* Ca2MgHfS5 [Cmc21]: ML-r2SCAN meta-GGA electron density-of-states effective mass 0.99 m_0
* ordered RbI0.8Cl0.2 [Immm]: ML-r2SCAN+rVV10 electron density-of-states effective mass 0.37 m_0
* Cd3As4Ba6F6 [I-43m]: ML-r2SCAN meta-GGA electron density-of-states effective mass 0.33 m_0
* La2O2(CN2) [P-3m1]: ML-r2SCAN meta-GGA electron density-of-states effective mass 3.7 m_0